Calculated results with some random noise added

monoclinic HfO2 (space group P21/c), F on O's site next to N on O's site | approximate HSE06 hybrid DFT | transition level below conduction band (+5/+3) 4.88 eV
beta-gallium(III) oxide, O interstitial | approximate HSE06 hybrid DFT | transition level below conduction band (+1/0) 2.69 eV